Machine-learning estimates, not calculations

the CsCl-type TiTc (110)/cubic Sc$_{3}$InN (110) interface was studied in surrogate r2SCAN+rVV10, where its ideal work of separation equals 2.53 J m-2.
Within surrogate r2SCAN+rVV10, the cubic YPt$_{3}$ (100)/hexagonal LaCu$_{2}$ (10$\bar{1}$1) interface is found to have an ideal work of separation of 3.72 J m-2.
Within surrogate r2SCAN+rVV10, the rhombohedral ZnPtF$_{6}$ (01$\bar{1}$2)/rhombohedral NaScO$_{2}$ (0001) interface is found to have an ideal work of separation of 1.01 J m-2.
Within surrogate r2SCAN+rVV10, a film of Ba (110) on LaAlO$_{3}$ (10$\bar{1}$4) (remark: this method failed a lab check: a work of adhesion's change between two substrates) is found to have an ideal work of separation of 0.98 J m-2.
Within surrogate r2SCAN+rVV10, the body-centered cubic W (111)/tetragonal TiAl$_{3}$ (101) interface is found to have an ideal work of separation of 4.62 J m-2.
Within surrogate r2SCAN+rVV10, the rhombohedral Pt$_{3}$Te$_{4}$ (0001)/hexagonal YSi$_{2}$ (11$\bar{2}$0) interface is found to have an ideal work of separation of 0.8 J m-2.
the cubic PbS (111)/cubic InP (111)A interface was studied in surrogate r2SCAN+rVV10, where its ideal work of separation equals 0.69 J m-2.
the hexagonal Sc$_{2}$O$_{2}$S (0001)/β-Li$_{3}$Sb (111) interface was studied in surrogate r2SCAN+rVV10, where its ideal work of separation equals 0.74 J m-2.